Estimates, from a fitted model

Columns: ML-estimated formation enthalpy [eV per atom]; ML-estimated total thermal conductivity [W/(m K)]; ML-estimated characteristic Debye temperature [K]
Ba15La5Sb3P12: -1.34 0.8 210
La3Sn2S8Br: -1.64 0.8 250
magnesium telluride Mg2Te: -0.68 14 250
HfAl0.68Zn2.32 intermetallic: -0.36 29 330
SrZn4 intermetallic: -0.22 27 260
CuF: -1.20 2.3 230
beryllium phosphide: -0.49 20 750
HfIn3B3O11: -2.57 4.4 480